Estimates from a network trained on simulations for materials that may not exist:

With ML-HSE, we obtain for the (0001) surface plane of Zr₃O₂N₂I₂ (space group P3̄m1) (from the bulk band edges) a VBM depth below vacuum of 5.69 eV. With ML-r²SCAN, we obtain for Sc₂CoAl₈ (space group Imm2) a predicted band gap of 0.00 eV. Calculations on amorphous Hf0.8La0.2O1.38N0.35 on InGaP2 with ML-r2SCAN with hybrid band edges (remark: a learned potential made the glass; this method failed a lab check) yield a conduction band discontinuity (insulator minus the semiconductor) of 1.60 eV. With ML-HSE, we obtain for the (001) surface plane of stannite Cu₂CoGeSe₄ (from the bulk band edges) a VBM depth below vacuum of 5.32 eV. Calculations on the zirconium carbide (100)–monolayer germanium monosulfide interface with ML-r2SCAN+rVV10 yield an unrelaxed work of separation W_sep of 1.03 J m⁻². With ML-r²SCAN, we obtain for La₃Cu₄In₇ (space group C2/m) a bulk elastic modulus of 72 GPa. Calculations on Ba₈Sc₃HfTa₄O₂₄ (space group Pm3̄m) with ML-r²SCAN yield a predicted band gap of 0.00 eV. With ML-r²SCAN, we obtain for Y₃₀.₃Si₈.₁O₆₁.₆ glass (remark: a learned potential made the glass) a static relative permittivity ε_r of 15.6.